Q: What does ML-HSE06 hybrid DFT give for CrTa2O6 (space group P21/c)?
A: The predicted band gap is 1.3 eV.